Machine-learning estimates, not calculations

A pair made of substitutional S on the N site and interstitial vanadium in wurtzite gallium nitride was studied in surrogate DFT-HSE06 (remark: shallow levels aren't counted), where its charge-state transition level (2+/1+) referenced to the VBM equals 2.29 eV.
Within surrogate DFT-HSE06, the S_Ge–Te_Ge complex in alpha-germanium (remark: shallow levels aren't counted) is found to have a charge-state transition level (2+/0) referenced to the VBM of 0.65 eV.
Within estimated DFT-HSE06, the Al_Ge–V_Ge complex in zinc-blende SiGe (compositionally ordered alloy) (remark: shallow levels aren't counted) is found to have a charge-state transition level (1−/2−) referenced to the VBM of 0.79 eV.
K on Zn's site next to interstitial H in InGaZnO4 [P2/m] (an ordered alloy) was studied in estimated DFT-HSE06 (remark: shallow levels aren't counted), where its charge-state transition level (1+/0) referenced to the VBM equals 0.41 eV.
The Ca_Hf–Mg_Hf complex in ferroelectric orthorhombic hafnium oxide was studied in ML-predicted DFT-HSE06 (remark: shallow levels aren't counted), where its charge-state transition level (2−/4−) referenced to the VBM equals 1.89 eV.
Within estimated DFT-HSE06, the Te_O–Cr_i complex in wurtzite zinc oxide [P63mc] (remark: shallow levels aren't counted) is found to have a charge-state transition level (2+/1+) referenced to the VBM of 1.52 eV.
Within ML-estimated DFT-HSE06, interstitial Cu next to interstitial Na in alpha-quartz SiO2 [P3221] (remark: shallow levels aren't counted) is found to have a charge-state transition level (0/2−) referenced to the VBM of 7.69 eV.
The Sr_Al–H_i complex in rhombohedral lanthanum aluminate was studied in ML-estimated DFT-HSE06 (remark: shallow levels aren't counted), where its charge-state transition level (1+/0) referenced to the VBM equals 0.67 eV.